Estimates from a network trained on simulations for real and hypothetical materials (not simulated directly)

ML-r2SCAN meta-GGA run on melt-quenched amorphous 72.6ZrO2-27.4La2O3 (mol%) (remark: a learned potential made the glass) finished: static dielectric constant = 24.7
ML-r2SCAN meta-GGA run on melt-quenched amorphous 50ZnO-40SiO2-10WO3 (mol%) (remark: a learned potential made the glass) finished: static dielectric constant = 8.2
ML-r2SCAN meta-GGA run on melt-quenched amorphous 74.2HfO2-25.8Y2O3 (mol%) (remark: a learned potential made the glass) finished: static dielectric constant = 19.3
ML-r2SCAN meta-GGA run on melt-quenched amorphous Ge13In11Te56Se20 (remark: a learned potential made the glass) finished: static dielectric constant = 24.6
ML-r2SCAN meta-GGA run on melt-quenched amorphous Hf0.92Ti0.08O1.021N0.653 (remark: a learned potential made the glass) finished: static dielectric constant = 24.6
ML-r2SCAN meta-GGA run on melt-quenched amorphous 65TiO2-27SiO2-8ZrO2 (mol%) (remark: a learned potential made the glass) finished: static dielectric constant = 16.9
ML-r2SCAN meta-GGA run on amorphous Al80Si14Ni6 oxynitride with 6% N (remark: a learned potential made the glass) finished: static dielectric constant = 8.3
ML-r2SCAN meta-GGA run on melt-quenched amorphous 84.4SiO2-10.4La2O3-5.2P2O5 (mol%) (remark: a learned potential made the glass) finished: static dielectric constant = 6.64
ML-r2SCAN meta-GGA run on melt-quenched amorphous 71.9SiO2-19.8La2O3-8.4ZnO (mol%) (remark: a learned potential made the glass) finished: static dielectric constant = 10.8
ML-r2SCAN meta-GGA run on melt-quenched amorphous As20Sb49Te31 (remark: a learned potential made the glass) finished: static dielectric constant = 41.8
ML-r2SCAN meta-GGA run on amorphous Mg41Nb34Al25 oxide (remark: a learned potential made the glass) finished: static dielectric constant = 14.6
ML-r2SCAN meta-GGA run on melt-quenched amorphous H17Ag45Hf38 (2.169 g/cc) (remark: a learned potential made the glass) finished: static dielectric constant = 17.2
ML-r2SCAN meta-GGA run on melt-quenched amorphous Si0.42Al0.37Zr0.15Hf0.06O1.581N0.156 (remark: a learned potential made the glass) finished: static dielectric constant = 8.6
ML-r2SCAN meta-GGA run on melt-quenched amorphous Ge33Si8Se59 (remark: a learned potential made the glass) finished: static dielectric constant = 12.7
ML-r2SCAN meta-GGA run on melt-quenched amorphous 49.4HfO2-35.6ZrO2-14.9La2O3 (mol%) (remark: a learned potential made the glass) finished: static dielectric constant = 22.3
ML-r2SCAN meta-GGA run on melt-quenched amorphous Ge12P9Te48S31 (remark: a learned potential made the glass) finished: static dielectric constant = 17.8